According to ML-r²SCAN+rVV10, the Fm3̄m Au (100)/Pm3̄m PaIr₃ (100) interface (remark: this method failed a lab check) has a work of separation per unit area of 3.82 J m-2.
According to ML-r2SCAN meta-GGA, amorphous SiO2/HfO2 with an oxide layer of 50% Rb and 50% Y (remark: a learned potential made the glass; this method failed a lab check; the HfO2 is largely crystalline) has a gate threshold voltage shift of -1.264 V.
At the ML-HSE06 hybrid DFT level, Sb on the Ge site in ordered Sn₀.₇₅Ge₀.₂₅O₂ [Immm, no. 71] (remark: further charges may be stable) shows a (0/+) donor level above the valence band of 2.89 eV.
According to ML-r2SCAN meta-GGA, As₇GeAl₂(1 1 0) surface [I4/mmm, no. 139] has a surface energy per unit area of 0.40 J m-2.
According to ML-r2SCAN meta-GGA, ScSn₂ deposited on GaN (101̄0) has an interfacial energy γ of 0.08 J m-2.
According to ML-r2SCAN meta-GGA, ZrCr₇(0 0 1) surface [P4/mmm, no. 123] has a work function of 3.38 eV.
At the ML-r²SCAN+rVV10 level, SrLaCaTaO₆(0 0 1) surface [Pc, no. 7] shows a surface energy per unit area of 1.35 J m-2.
According to ML-HSE06 hybrid DFT, Ba₂DyMoO₆ [P1̄, no. 2] has a high-frequency dielectric constant ε∞ of 4.67.
At the ML-r²SCAN+rVV10 level, a neutral K vacancy in KMn3O6 [Cm] (K-rich) shows a formation enthalpy of 3.72 eV.
At the ML-r2SCAN meta-GGA level, Cs9Rb6O10 [R-3m] shows a shear elastic modulus of 8.7 GPa.
According to ML-DD-RSH-CAM, Zn on Y's site in YF3 [P-3c1] (remark: further charges may be stable) has a (-/0) acceptor level above the valence band of 3.35 eV.
At the ML-HSE06 + spin-orbit coupling level, In0.1875Al0.8125Sb/Hg0.5Mg0.5S0.25Te0.75 on Zn0.5Cd0.5Te(001) (remark: this method failed a lab check) shows a valence band offset Ev(In₀.₁₈₇₅Al₀.₈₁₂₅Sb) − Ev(Hg₀.₅Mg₀.₅S₀.₂₅Te₀.₇₅) of 0.58 eV.
At the ML-r2SCAN meta-GGA level, a dilute Sr solute in Ti [P6/mmm] shows a solution enthalpy referenced to the pure solute element of 3.41 eV.
At the ML-HSE06 hybrid DFT level, O on the N site in indium nitride [P6₃mc, no. 186] (remark: further charges may be stable) shows a (-/0) acceptor level above the valence band of 1.26 eV.
According to ML-r²SCAN+rVV10, NiPtS2Cl2 [P2/m] has an effective mass (holes) of 1.58 m0.
According to ML-r2SCAN meta-GGA, a-Co₃₆Fe₃₅P₂₉ (remark: a learned potential made the glass; the modulus is about 15% above a fully relaxed glass's) has a modulus of elasticity of 165 GPa.
At the ML-r²SCAN+rVV10 with HSE06 band edges level, the I4₁/amd LuPO₄ (110)/P6₃/mmc MoSe₂ (0001) interface shows a valence band offset Ev(LuPO₄) − Ev(MoSe₂) of -3.72 eV.
According to ML-r2SCAN meta-GGA, ZrNbWN₅ [P4/mmm, no. 123] has a bulk modulus B of 197 GPa.
At the ML-HSE06+D3 level, Rb₂LiGaAs₂ [Cmce, no. 64] shows an enthalpy of formation of -0.67 eV/atom.
At the ML-r²SCAN+rVV10 with HSE06 band edges level, Fm-3m Co2FeAl(111) on Fm-3m Rb2PbCl6(111) (remark: this method failed a lab check) shows a Schottky barrier height for electrons of -0.47 eV.
At the ML-r²SCAN+rVV10 with HSE06 band edges level, the Cmce CoGe₂ (110)/Fd3̄m CoCr₂O₄ (111) interface (remark: this method failed a lab check) shows a Schottky barrier height for electrons of 2.02 eV.
At the ML-r²SCAN+rVV10 level, 2L-LiB(OK)₄ (remark: this method failed a lab check) shows a separation energy per unit area of 0.345 J m-2.
According to ML-r2SCAN meta-GGA, the (12-30) surface of Mo15O19 [P63/m] has a S adsorption energy (r2SCAN) of -1.52 eV.
According to ML-r²SCANh, Ag₂Nb₄O₁₁ [R3̄c, no. 167] has a high-frequency dielectric constant ε∞ of 5.84.